# Predictions of a model fitted to DFT for materials that may not exist

We ran ML-r²SCAN on InSnGeIr2 (P-1) and found that its elastic stiffness C44 is 56.6 GPa.